Values estimated by a neural network for possibly hypothetical materials (not simulated directly):

ML-r2SCAN+rVV10 run on bixbyite-type In₂O₃(110) with a Fe(110) overlayer (remark: this method failed a lab check) finished: work of separation = 2.32 J/m²
ML-r2SCAN+rVV10 run on TeO₂(101) with a Co(0001) overlayer (remark: this method failed a lab check) finished: work of separation = 1.19 J/m²
ML-r2SCAN+rVV10 run on TiSi-terminated Ti₅Si₃(101̄1) with a Re(0001) overlayer (remark: this method failed a lab check) finished: work of separation = 4.29 J/m²
ML-r2SCAN+rVV10 run on V-terminated SrVO₃(001) with a Pb(001) overlayer (remark: this method failed a lab check) finished: work of separation = 0.60 J/m²
ML-r2SCAN+rVV10 run on LaInO₃(001) with a Sr(111) overlayer (remark: this method failed a lab check) finished: work of separation = 1.91 J/m²
ML-r2SCAN+rVV10 run on Ta₂C(011̄2) with an Al(111) overlayer (remark: this method failed a lab check) finished: work of separation = 3.33 J/m²
ML-r2SCAN+rVV10 run on TiN(001) on HfO2(−111) (baddeleyite structure) (remark: this method failed a lab check) finished: work of separation = 1.26 J/m²
ML-r2SCAN+rVV10 run on Ti-terminated Ti₂SnC(0001) with a Tl(0001) overlayer (remark: this method failed a lab check) finished: work of separation = 2.46 J/m²
ML-r2SCAN+rVV10 run on Pd₂Si(112̄1) with a Pt(001) overlayer (remark: this method failed a lab check) finished: work of separation = 4.00 J/m²
ML-r2SCAN+rVV10 run on La(111) on Sr-ended SrSnO3(010) (orthorhombic perovskite structure) (remark: this method failed a lab check) finished: work of separation = 1.57 J/m²
ML-r2SCAN+rVV10 run on Pt₂Si(101) with a Nb(110) overlayer (remark: this method failed a lab check) finished: work of separation = 3.88 J/m²
ML-r2SCAN+rVV10 run on La₂SiO₅(1̄01) with an Ag(001) overlayer (remark: this method failed a lab check) finished: work of separation = 0.73 J/m²